Learned estimates of DFT results for real and hypothetical materials

We ran ML-r2SCAN+rVV10 on the (0001) surface of Mg4RhCu [P6222] and found that its surface formation energy is 1.20 J/m2.
We ran ML-r2SCAN+rVV10 on the (101) surface of Fr3KY2Sb2S8 [P2/m] and found that its surface formation energy is 0.40 J/m2.
When tetragonal Zn-Ti compound Zn8Ti(101) [#139] is calculated with ML-r2SCAN, the surface formation energy is 1.09 J/m2.
When hexagonal ordered W0.5Mo0.5N(0001) [#187] is calculated with ML-r2SCAN, the surface formation energy is 1.58 J/m2.
We ran ML-r2SCAN+U on rhombohedral BaMnC2O6(10-14) [#148] and found that its surface formation energy is 0.42 J/m2.
We ran ML-r2SCAN on the (111) facet of cubic zirconium niobium tungsten carbide (Zr6Nb3WC7) [#221] and found that its surface formation energy is 2.36 J/m2.
When the (100) facet of cubic rubidium potassium scandium fluoride (Rb2KScF6) [#225] is calculated with ML-r2SCAN, the surface formation energy is 0.35 J/m2.
We ran ML-r2SCAN on trigonal Os-Ta-Ga compound Os2TaGa(01-12) [#164] and found that its surface formation energy is 2.65 J/m2.
When the (01-12) facet of rhombohedral cesium neptunium niobium oxide (Cs2NpNb3O12) [#166] is calculated with ML-r2SCAN, the surface formation energy is 0.60 J/m2.
When the (11-24) surface of Ba3Al9Co2Pd6 [P63/mmc] is calculated with ML-r2SCAN, the surface formation energy is 1.04 J/m2.
When the (10-10) facet of hexagonal silver copper aluminum oxide (AgCuAl2O4) [#187] is calculated with ML-r2SCAN+rVV10, the surface formation energy is 1.30 J/m2.
We ran ML-r2SCAN on the (110) surface of La2Pd4Cu3 [Cmce] and found that its surface formation energy is 1.25 J/m2.
We ran ML-r2SCAN on trigonal Ge3Ga7As3N7(10-11) [#143] and found that its surface formation energy is 1.28 J/m2.
When the (160) surface of Mo6C5 [Amm2] is calculated with ML-PBEsol, the surface formation energy is 3.00 J/m2.
We ran ML-r2SCAN on the (11-24) facet of hexagonal potassium zinc nitride (KZnN) [#194] and found that its surface formation energy is 0.51 J/m2.
When the (01-11) facet of trigonal titanium molybdenum fluoride (Ti3MoF2) [#164] is calculated with ML-r2SCAN, the surface formation energy is 1.14 J/m2.